ML estimates for real and hypothetical materials (not simulated directly)

We ran ML-r2SCAN+rVV10 on C2/m CuAl(001) on Fm-3m Rh(110), fit 3 (remark: this method failed a lab check) and found that its interface separation energy is 5.0 J m⁻². We ran ML-r2SCAN+rVV10 on CuSe2(010) with a Mo2C(010) overlayer (remark: this method failed a lab check) and found that its interface separation energy is 3.1 J m⁻². When NdOBr(001) with a Co2Si(001) overlayer is calculated with ML-r2SCAN+rVV10 (remark: this method failed a lab check), the interface separation energy is 0.4 J m⁻². When WC(11-20) with a Th(100) overlayer is calculated with ML-r2SCAN+rVV10 (remark: this method failed a lab check), the interface separation energy is 3.9 J m⁻². We ran ML-r2SCAN+rVV10 on PtCoO2(01-12) with a Mo(100) overlayer (remark: this method failed a lab check) and found that its interface separation energy is 3.7 J m⁻². When YInO3(10-10) with a Sr4P2O(101) overlayer is calculated with ML-r2SCAN+rVV10 (remark: this method failed a lab check), the interface separation energy is 1.7 J m⁻². We ran ML-r2SCAN+rVV10 on P63/mmc VP(10-10) on F-43m ZnS(110) (remark: this method failed a lab check) and found that its interface separation energy is 0.7 J m⁻². We ran ML-r2SCAN+rVV10 on Bi4Si3O12(110) with a cubic CdSe(110) overlayer (remark: this method failed a lab check) and found that its interface separation energy is 0.5 J m⁻². When ZrSiS(001) with a TaO2(100) overlayer is calculated with ML-r2SCAN+rVV10 (remark: this method failed a lab check), the interface separation energy is 0.5 J m⁻². When Fd-3m Ge(111) on Pnnm FeP2(010) is calculated with ML-r2SCAN+rVV10 (remark: this method failed a lab check), the interface separation energy is 1.9 J m⁻². When R-3m RbSmSe2(10-14) on P4mm BaTiO3(110) is calculated with ML-r2SCAN+rVV10 (remark: this method failed a lab check), the interface separation energy is 0.8 J m⁻². When hexagonal CdSe(10-10) with a TiAl3(112) overlayer is calculated with ML-r2SCAN+rVV10 (remark: this method failed a lab check), the interface separation energy is 1.1 J m⁻². We ran ML-r2SCAN+rVV10 on GaGeTe(0001) with a KLaO2(10-14) overlayer (remark: this method failed a lab check) and found that its interface separation energy is 0.3 J m⁻². We ran ML-r2SCAN+rVV10 on Ca3V2O8(100) with an AgGaTe2(110) overlayer (remark: this method failed a lab check) and found that its interface separation energy is 0.6 J m⁻². When P-3m1 MgI2(0001) on F-43m InSb(110), fit 3 is calculated with ML-r2SCAN+rVV10 (remark: this method failed a lab check), the interface separation energy is 0.2 J m⁻². When Amm2 BaTiO3(010) on Pnma YF3(010) is calculated with ML-r2SCAN+rVV10 (remark: this method failed a lab check), the interface separation energy is 1.2 J m⁻². When Pm-3m YMg(110) on I41/amd Sn(101) is calculated with ML-r2SCAN+rVV10 (remark: this method failed a lab check), the interface separation energy is 2.1 J m⁻². When hexagonal CdSe(0001)A with a ThOTe(001) overlayer is calculated with ML-r2SCAN+rVV10 (remark: this method failed a lab check), the interface separation energy is 0.4 J m⁻². We ran ML-r2SCAN+rVV10 on MgBr2(0001) with a cubic ZnS(110) overlayer (remark: this method failed a lab check) and found that its interface separation energy is 0.2 J m⁻². When Fd-3m MgCu2(111) on R-3m CuAlO2(01-12) is calculated with ML-r2SCAN+rVV10 (remark: this method failed a lab check), the interface separation energy is 1.3 J m⁻². We ran ML-r2SCAN+rVV10 on P41212 TeO2(110) on P63/mmc MoTe2(0001) (remark: this method failed a lab check) and found that its interface separation energy is 0.3 J m⁻². We ran ML-r2SCAN+rVV10 on La2Si2O7(001) with an AgIn5Se8(001) overlayer (remark: this method failed a lab check) and found that its interface separation energy is 0.5 J m⁻². When Sc2Se3(001) with a ZnSiN2(100) overlayer is calculated with ML-r2SCAN+rVV10 (remark: this method failed a lab check), the interface separation energy is 1.3 J m⁻². We ran ML-r2SCAN+rVV10 on Cmc21 Sr2Nb2O7(010) on P-4m2 Si3Ge(112) [diamond structure (110)] (remark: this method failed a lab check) and found that its interface separation energy is 1.1 J m⁻².